These calculated values have been blurred a little, so none is exact

wurtzite AlN [P63mc], O on N's site next to S on N's site by approximate HSE06 => (+2/0) CTL below the CBM 1.01 eV
hafnia [Pca2₁, No. 29], Ta–N complex (TaHf–NO) by approximate HSE06 (remark: some electrons of N_O–Ta_Hf(-6) may be the host's own; N_O–Ta_Hf(-6) may not be converged; some electrons of Ta_Hf(-5) may be the host's own; Ta_Hf(-5) may not be converged) => Eb for N_O[-1] + Ta_Hf[-5] → (N_O–Ta_Hf)[-6] (positive = bound) -0.65 eV
4H-silicon carbide, F–B complex (Fᵢ–B_Si) by approximate HSE06 (remark: B_Si–F_i can rearrange into a lower defect) => Eb for B_Si[-1] + Fᵢ[-1] → (B_Si–Fᵢ)[-2] (positive = bound) -0.68 eV
diamond cubic Si [Fd-3m], S on Si's site next to Sn on Si's site by approximate HSE06 => Eb for S_Si[0] + Sn_Si[0] → (S_Si–Sn_Si)[0] (positive = bound) 0.63 eV
baddeleyite (zirconium dioxide), H–vacancy complex (Hᵢ–v_O) by approximate HSE06 (remark: the atom fills the vacancy) => Eb for v_O[0] + Hᵢ[+1] → (v_O–Hᵢ)[+1] (positive = bound) 2.51 eV
tetragonal STO [I4/mcm, No. 140], vacancy–F complex (VO–FO) by approximate HSE06 (remark: sensitive to the host's soft mode; the perfect host can distort, which the reference lacks) => Eb for F_O[+1] + v_O[+2] → (F_O–v_O)[+3] (positive = bound) -0.46 eV
cubic Y2O3 [Ia-3], F on O's site next to a vacancy of O by approximate HSE06 (remark: at or just beyond a band edge in HSE06) => (-2/-3) CTL above the VBM 5.49 eV
theta-aluminum oxide, N–Mg complex (NO–MgAl) by approximate HSE06 => Eb for neutral pair from neutral constituents (positive = bound) 1.27 eV
wurtzite gallium(III) nitride [P6₃mc, No. 186], F–Cd complex (Fᵢ–Cd_Ga) by approximate HSE06 (remark: Cd_Ga–F_i can rearrange into a lower defect) => (-1/-2) CTL above the VBM 1.39 eV
hexagonal lanthana, vacancy–Hf complex (VO–HfLa) by approximate HSE06 => Eb for Hf_La[-1] + v_O[-2] → (Hf_La–v_O)[-3] (positive = bound) 1.3 eV
rhombohedral LaAlO3 [R-3c], Mg on Al's site next to Mg on Al's site by approximate HSE06 (remark: the host may rearrange around Mg_Al–Mg_Al(+1)) => Eb for Mg_Al[0] + Mg_Al[+1] → (Mg_Al–Mg_Al)[+1] (positive = bound) 0.34 eV
diamond (carbon), N–As complex (NC–AsC) by approximate HSE06 => Eb for As_C[+1] + N_C[+1] → (As_C–N_C)[+2] (positive = bound) -0.69 eV
α-quartz germania [P3₁21, No. 152], Arᵢ migration, neutral by approximate HSE06 => Em along [0 0 1] 0.37 eV
monoclinic gallium(III) oxide, S substituting for O (SO) by approximate HSE06 (remark: S_O(+4) may not be converged; the host may rearrange around S_O(+4)) => (+4/+2) CTL above the VBM 1.34 eV
bixbyite In2O3 [Ia-3], Ti on In's site next to interstitial O by approximate HSE06 => (+2/+1) CTL above the VBM 0.42 eV
IGZO [P2/m, No. 10], vacancy–Ga complex (VO–GaZn), ordered alloy by approximate HSE06 => Eb for Ga_Zn[+1] + v_O[0] → (Ga_Zn–v_O)[+1] (positive = bound) -0.01 eV
alpha-quartz SiO2 [P3221], B on Si's site next to C on O's site by approximate HSE06 (remark: B_Si–C_O(-3) has rearranged away from the named sites; B_Si–C_O(-3) may not be converged) => (-2/-3) CTL above the VBM 5.91 eV
zinc blende boron arsenide [F4̄3m, No. 216], Taᵢ migration, neutral, unpaired electrons: 1 by approximate r2SCAN => Em (3D) 3.52 eV
h-boron nitride, B–Al complex (BN–AlB) by approximate HSE06 (remark: Al_B–B_N(+3) may not be converged; B_N(+1) may not be converged) => Eb for Al_B[0] + B_N[+1] + 2 h⁺ → (Al_B–B_N)[+3] (positive = bound) 3.45 eV
zinc-blende GaAs [F-43m], N on As's site next to a vacancy of As by approximate HSE06 (remark: N_As–v_As can rearrange into a lower defect; v_As can rearrange into a lower defect) => Eb for neutral pair from neutral constituents (positive = bound) 0.16 eV
zinc-blende InP [F-43m], Zn on In's site next to Zn on In's site by approximate HSE06 (remark: the host may rearrange around Zn_In–Zn_In(0)) => Eb for neutral pair from neutral constituents (positive = bound) 0.22 eV
zircon-type ZrSiO₄ [I4₁/amd, No. 141], Moᵢ migration, +2 charge state, unpaired electrons: 2 by approximate HSE06 => Em along [0 0 1] 1 eV
2H-MoS2 [P63/mmc], Se on S's site next to Ti on Mo's site by approximate HSE06 => Eb for Se_S[0] + Ti_Mo[-2] → (Se_S–Ti_Mo)[-2] (positive = bound) -0.11 eV
rutile TiO2 [P42/mnm], Al on Ti's site next to F on O's site by approximate HSE06 (remark: sensitive to the host's soft mode) => Eb for Fermi level at the host's own trapped hole's level (positive = bound) 0.11 eV